Machine-learned estimates follow: all values approximate what the named method would give, and none is a calculation or measurement. Some random noise has been added.

The segregation energy (final minus initial energy as the dopant leaves the semiconductor interior for the best interface site) for a single Zn atom replacing Si at the buried interface of Rh (fcc)-covered SiGe(100) (remark: an idealized interface), according to estimated r²SCAN, is -1.13 eV.
For a system consisting of an interstitial Zn atom at the buried interface of La-covered Ge(110) (remark: an idealized interface), the estimated r²SCAN segregation energy (dopant energy at the best interface site minus that inside the semiconductor) is about -2.9 eV.
The segregation energy (dopant energy at the best interface site minus that inside the semiconductor) that estimated r²SCAN assigns to the ScSi/Si(111) heterointerface hosting interstitial Cr (remark: an idealized interface) is about -2.2 eV.
Our estimated r²SCAN estimate of the interfacial segregation energy for Pt at an interstitial site at the interface of Nb on Si(100) (remark: an idealized interface) is -2.91 eV.
Estimated r²SCAN interfacial dopant segregation energy for interstitial Nb at the boundary between SiGe(100) and a film of Ti5Si3 (remark: an idealized interface): -2.5 eV.
For substitutional S where Cr3Ga (relaxed from COD 1524415) meets Si(100) (remark: an idealized interface), the estimated r²SCAN segregation energy per atom (most stable interface position minus a position inside the semiconductor) is -1.7 eV.
For the solute segregation energy (energy with the dopant at its preferred interface site less that with it in the semiconductor) of an extra Ni atom between lattice sites at the interface of SiGe(110) with an overlayer of Gd3Si5 (remark: an idealized interface), estimated r²SCAN yields -2.8 eV.
Result for the Te-on-Si substitution at the plane of contact between Gd3Si5 and Si(110) (remark: an idealized interface), estimated r²SCAN level, segregation energy (best interface site versus semiconductor bulk, negative values favour pile-up): about -2.56 eV.
Evaluating the dopant segregation energy (positive if the dopant prefers the semiconductor interior to every interface site) for the Zn interstitial placed at the Mo3Ge-on-Ge(100) interface (remark: an idealized interface) with estimated r²SCAN gives -2.19 eV.
In this work, the segregation energy per dopant atom for an interface between a-Ga0.7La0.3O1.5 and Si(100) containing the Na interstitial (remark: an idealized interface; a learned potential made the glass) at the estimated r²SCAN level is -4.1 eV.
With the estimated r²SCAN functional, the dopant segregation energy for the La/Ge(111) heterointerface hosting substitutional Si (remark: an idealized interface) works out to -0.35 eV.
Q: What is the estimated r²SCAN segregation energy per dopant atom for a single B atom replacing Si at the interface that Si(100) forms with Ti2In5 (remark: an idealized interface)? A: -1.40 eV.
[estimated r²SCAN] The segregation energy (minimum dopant energy over interface sites minus its energy within the semiconductor) for interstitial Pt at the plane of contact between Bi and Si(111) (remark: an idealized interface) is about -1.3 eV.
In this work, the best-site segregation energy for the Zr interstitial at an interface site in the NiGe/Ge(100) stack (remark: an idealized interface) at the estimated r²SCAN level is -2.6 eV.
Checked the estimated r²SCAN interfacial segregation energy (energy at the preferred interface site, taking the semiconductor interior as zero) for B occupying one Ge site in the interfacial region of Nb3Ge/Ge(111) (remark: an idealized interface) and got -1.5 eV.
